yttrium aluminum silicon scandium oxide glass (Al/(Y+Al+Si+Sc) = 0.39, Si/(Y+Al+Si+Sc) = 0.11, Sc/(Y+Al+Si+Sc) = 0.06)
functional: ML-HSE06 hybrid DFT
remark: a learned potential made the glass
predicted band gap (tail states included): 5.3 eV

LaHgO₂Cl [No. 11], at 300 K
functional: ML-r2SCAN meta-GGA
monoisotopic lattice thermal conductivity: 2.3 W m⁻¹ K⁻¹

O in Ni at 550 K
functional: ML-r2SCAN meta-GGA
ΔG_seg at grain boundaries: -1.3 eV

La₈CN₇ [No. 225]
functional: ML-r2SCAN meta-GGA
modulus of rigidity: 63 GPa